Approximate values from a learned model for possibly hypothetical materials (not calculations).

ML-DFT-r2SCAN gives a (112)-oriented surface of Ce$_{3}$In$_{4}$Ge (No. 140) a work function φ of 3.40 eV.

ML-r2SCAN+rVV10 with HSE06 band edges predicts that CoAl(110) on Bi2O3(010) (bismite structure) has a φ$_{Bn}$ of 1.15 eV.

ML-DFT-HSE06 predicts that Zn$_{4}$MnIn$_{2}$Se$_{8}$ (No. 119) has an estimated energy gap of 2.01 eV.

ML-DFT-r2SCAN predicts that a (010)-oriented surface of ZnSi$_{2}$PN$_{5}$ (No. 8) has an ionization potential (IP) of 5.60 eV.

ML-HSE06 + SOC gives InAs0.125P0.875/Al0.625Ga0.375As0.125Sb0.875 on GaSb(001) (remark: this method failed a lab check) a band offset VBM(InAs$_{0.125}$P$_{0.875}$) − VBM(Al$_{0.625}$Ga$_{0.375}$As$_{0.125}$Sb$_{0.875}$) of -0.48 eV.

ML-DFT-r2SCAN gives Mg$_{5}$Cd$_{4}$Te$_{3}$O$_{18}$ (No. 15) an electron effective mass of 0.35 mₑ.

ML-r2SCAN+rVV10 with HSE06 band edges predicts that CoGe(110) (C2/m)/BAs(111)B (F$\bar{4}$3m), coincidence cell 2 (remark: this method failed a lab check) has a φ$_{Bn}$ of 1.44 eV.

ML-DFT-HSE06 gives a Ca$_\text{i}$ center in Ca$_{5}$Br$_{6}$Cl$_{4}$O$_{30}$ (No. 12) (remark: further charges may be stable) an E(+/0) - E$_{VBM}$ of 2.87 eV.